# Properties predicted by machine learning

Compound & Functional & Interface energy [J/m²] \\
\hline
MgAu/3C-SiC (100) metal-semiconductor junction & ML-DFT-r2SCAN & 1.80 \\
Ta$_2$Ni/InAlP$_2$ (001) metal-semiconductor junction & ML-DFT-r2SCAN & 0.25 \\
Mo2B on 4H-SiC(000-1) & ML-DFT-r2SCAN & 2.48 \\
Pd$_3$P/InAlAs$_2$ (001) metal-semiconductor junction & ML-DFT-r2SCAN & 0.53 \\
YZn12 on Si(001) & ML-DFT-r2SCAN & 1.00 \\
ScNi$_2$Ga/Si (100) metal-semiconductor junction, with C segregation & ML-DFT-r2SCAN & 0.26 \\
AgZn/ZnO (10$\bar{1}$0) metal-semiconductor junction & ML-DFT-r2SCAN & 0.92 \\
YSe/GaSb (100) metal-semiconductor junction & ML-DFT-r2SCAN & -0.03 \\
Nb/F-terminated diamond (100) metal-semiconductor junction & ML-DFT-r2SCAN & -1.68 \\
TaRu/CdSe (0001) metal-semiconductor junction & ML-DFT-r2SCAN & 0.47 \\
ScCu$_2$Ga/InGaP$_2$ (001) metal-semiconductor junction & ML-DFT-r2SCAN & -0.22 \\
MoN/BAs (110) metal-semiconductor junction & ML-DFT-r2SCAN & -1.91 \\
Ta$_2$Ni/ZnS (001) metal-semiconductor junction & ML-DFT-r2SCAN & 0.69 \\
ScGe/Ga$_2$AsSb (110) metal-semiconductor junction & ML-DFT-r2SCAN & 0.14 \\
Tl/AlGaAs$_2$ (001) metal-semiconductor junction & ML-DFT-r2SCAN & 0.73 \\
NbRh/InGaP$_2$ (001) metal-semiconductor junction & ML-DFT-r2SCAN & 0.02 \\